Machine-learning estimates, not calculations

[ML-estimated HSE06] monoclinic ZrO2, C at an O site paired with Li replacing a Zr atom: fixed-charge binding energy (q = -3) = 0.52 eV
[ML-estimated HSE06] crystalline InGaZnO4, with Ga and Zn ordered in rows, Be on In's site next to Y on Ga's site: binding energy (positive if they attract) (Be_In(-1) + Y_Ga(0) → Be_In–Y_Ga(-1)) = 0.37 eV
[estimated HSE06] ferroelectric orthorhombic HfO2, W_Hf-Y_Hf pair: binding energy (Fermi level at the conduction band's bottom) = -0.53 eV
[estimated HSE06] 4H-SiC, nearest-neighbour configuration of the Sn-on-C substitution and substitutional B on the C site: binding energy associated with B_C(-1) + Sn_C(+1) → B_C–Sn_C(0) = 1.04 eV
[surrogate HSE06] monoclinic Ga2O3, nearest-neighbour pair of substitutional La on the Ga site and one Be atom in place of a host Ga atom: binding energy of the complex formed via Be_Ga(-1) + La_Ga(0) → Be_Ga–La_Ga(-1) = 0.4 eV
[ML-HSE06] alpha-Al2O3 (space group R-3c), complex of the Al vacancy and a vacancy on the Al site: association energy for v_Al(-1) + v_Al(-1) → v_Al–v_Al(-2) = 1.07 eV
[estimated HSE06] wurtzite ZnO, Ga replacing an O atom paired with interstitial Li: charge-neutral pair binding energy = 2.37 eV
[ML-predicted HSE06] bixbyite In2O3 (space group Ia-3), manganese atom at an interstitial site beside a vacant oxygen site: complex binding energy for total charge 0 = 0.89 eV